Estimated by a model fitted to DFT

Within estimated HSE06 hybrid DFT, C on O's site next to Na on Ti's site in anatase TiO2 [I41/amd] (remark: shallow levels aren't counted) is found to have a transition level above valence band (+3/+1) of 2.92 eV. The complex formed by a Hf-on-Mo substitution and a La-on-Mo substitution in molybdenite (molybdenum disulfide) [P6₃/mmc, #194] was studied in ML-HSE06 hybrid DFT, where its binding energy (positive if they attract) (Fermi level at the conduction band's bottom) equals -0.7 eV. Within ML-estimated HSE06 hybrid DFT, the complex formed by a Be-on-La substitution and a Be interstitial in A-type lanthanum oxide (remark: shallow levels aren't counted) is found to have a transition level above valence band (+1/-1) of 4.13 eV. The complex formed by a Cl interstitial and a Cu interstitial in rocksalt magnesium oxide was studied in ML-HSE06 hybrid DFT (remark: shallow levels aren't counted), where its transition level above valence band (+3/+2) equals 1.83 eV.